Ca3SnO4 in Pmmm | ML-r2SCAN | bulk elastic modulus 105 GPa
Zr3Ta in Immm | ML-r2SCAN | shear elastic modulus 40.6 GPa
P4/nmm BiOCl(001) grown on Pnma Ca2GeO4(100) | ML-r2SCAN+rVV10 with HSE06 band edges | VBO (BiOCl relative to Ca2GeO4) -2.08 eV
NiCr11S16 in P-1 | ML-r2SCAN | formation energy from the elements -1.00 eV per atom
Hg7Te7SeS22 in Pmc21 | ML-HSE06 | predicted electronic band gap 2.11 eV
CuSiO in P2221, (100) surface plane | ML-r2SCAN | work function Φ 4.99 eV
SrCN2 in R-3m, lithium atom occupying a strontium lattice site, in the growth that favours it most | ML-r2SCAN with HSE06 band edges (remark: further charges may be stable) | formation energy with the Fermi level at midgap 2.00 eV
Co host with Mg solute at T = 600 K | ML-r2SCAN | free energy of grain boundary segregation -0.53 eV
Li6La6AsPd4N in P-62m, palladium interstitial migration, path: the easiest | ML-r2SCAN on a learned potential's paths | migration barrier 0.62 eV
SrCu2Ag3 in P6/mmm, (10-11) surface plane | ML-r2SCAN | surface energy σ 0.97 J/m^2
BL NaW2O2Cl6 | ML-r2SCAN+rVV10 (remark: this method failed a lab check) | work of adhesion (Wad) 0.236 J/m^2
Rb20Si4SnBi4As7 in Pnma, (100) surface plane | ML-r2SCAN | VBM depth below vacuum 1.99 eV
RaMn2O4(O2)2 in Fddd | ML-HSE06 | electronic part of the relative permittivity (εel) 4.33
Hf2BTe in R-3m, tellurium vacancy hopping, ion charge: -2, path: the easiest | ML-r2SCAN+rVV10 on a learned potential's paths | migration barrier 2.07 eV
Mn7Pd9 in I4/mmm, one manganese and one palladium atom with their lattice sites swapped, charge: 0 | ML-r2SCAN | energy cost of swapping two nearby atoms 0.28 eV
F-43m ZnS(100) on top of P-43m Cu3TaS4(100) | ML-r2SCAN+rVV10 (remark: this method failed a lab check) | ideal work of separation (W_sep) 1.06 J/m^2
Ca2PdPt3Ge4 in Pmma | ML-r2SCAN | formation energy from the elements -0.80 eV per atom
AgScNi2 in I-4m2 | ML-r2SCAN | predicted electronic band gap 0.00 eV
GeSbF5 in P1 | ML-r2SCAN+rVV10 | hole eff. mass 3.8 m_e
Se0.5Te0.44Ga0.06 glass | ML-r2SCAN+rVV10 (remark: a learned potential made the glass) | density 5.09 g/cc
NbH2/AlGaSb2(001) | ML-r2SCAN | interfacial energy γ 1.00 J/m^2
TeTiOx glass (Te:Ti = 84:16) | ML-r2SCAN (remark: a learned potential made the glass) | predicted electronic gap counting tail states 2.29 eV
Fm-3m ZrN(100) on top of Pnma Mg2SiO4(100) | ML-r2SCAN+rVV10 (remark: this method failed a lab check) | ideal work of separation (W_sep) 1.17 J/m^2
Fm-3m InTe(111) on top of P63mc CdS(10-10) | ML-r2SCAN+rVV10 (remark: this method failed a lab check) | ideal work of separation (W_sep) 0.55 J/m^2
Rb3Cr3As4P2S21 in P-1 | ML-r2SCAN (remark: without LO-TO splitting) | ω_max(Γ) 561 cm^-1
Ca2HfTiGa2N6 in P21, nitrogen on the titanium site | ML-HSE06 (remark: further charges may be stable) | charge-state transition level (0/1-) referenced to the VBM 2.12 eV
β-Al1.5Ga0.5O3/β-Al0.5In0.25Ga1.25O3 on β-Ga2O3(001) | an ML model of a dielectric-dependent hybrid + spin-orbit coupling (remark: this method failed a lab check) | VBO (β-Al1.5Ga0.5O3 relative to β-Al0.5In0.25Ga1.25O3) -0.33 eV
SrMgNiSi2 in I-4m2 | ML-r2SCAN | predicted electronic band gap 0.00 eV
S0.68Ga0.17Te0.12Sb0.03 glass | an ML model of a learned potential | density 3.29 g/cc
Sr3Al2O6 in P21 | ML-r2SCAN | isotopically pure average lattice thermal conductivity at 300 K (r2SCAN, BTE) 1.79 W/m-K
La2Hf6Sn3 in P-62m, (11-21) surface | ML-r2SCAN | surface energy σ 1.36 J/m^2
Sn0.77Ga0.23O1.89 glass | ML-r2SCAN+rVV10 (remark: a learned potential made the glass) | ΔEf -1.78 eV per atom